A fitted model's guesses.

Task: estimate the ML-r²SCAN result for the (110) face of ZnInBO$_{4}$ (space group Imma, no. 74).
Answer: adsorption energy of H2O by r2SCAN -1.01 eV

Q: What does ML-r²SCAN+rVV10 give for C18H8F6N2 (space group P21/c)?
A: The hole mass is 6.2 m_e.

Q: What does ML-r²SCAN+rVV10 give for amorphous P68In32 oxide (remark: a learned potential made the glass)?
A: The density is 3.63 g/cm³.

Task: estimate the ML model of a dielectric-dependent hybrid+SOC result for NaSbO3/KNb0.75Sb0.25O3 on PbSn0.5Ti0.5O3(001) (remark: this method failed a lab check).
Answer: hole barrier from the first layer into the second -0.36 eV

Task: estimate the ML-r²SCAN+rVV10 result for a-Sn$_{0.46}$Ge$_{0.28}$In$_{0.17}$Zn$_{0.09}$O$_{1.825}$ (remark: a learned potential made the glass).
Answer: Young's modulus 106 GPa

Q: What does ML-r²SCAN give for InGaAs$_{2}$(110) contacted by IrGe?
A: The interface energy is 0.86 J/m².

Q: What does ML-PBEsol+U give for Pb$_{4}$Lu$_{2}$O$_{7}$ (space group Iba2, no. 45)?
A: The static dielectric constant is 15.8.

Q: What does ML-r²SCAN give for a-Si$_{0.73}$Ti$_{0.27}$O$_{2}$ (remark: a learned potential made the glass)?
A: The estimated gap with tail states is 3.59 eV.